Machine-learning estimates.

At the ML-r2SCAN level, the Ge–Pd exchange defect in LaPd2Ge2 (space group I4/mmm) (charge: 0) shows an energy required to interchange two atoms on nearby lattice sites of 1.2 eV.
According to ML-r²SCAN+rVV10, S and Mg on each other's sites in MgS (space group F-43m) (charge: 0) has an energy required to interchange two atoms on nearby lattice sites of 7.5 eV.